Learned estimates of DFT results (not calculations):

With ML-r2SCAN+rVV10 shifted to the HSE06 gap, we obtain for AsS₆Ta₃ in Cmc2₁ a η_max of an ideal 0.5 μm thick solar cell (direct transitions only) of 16.6 %.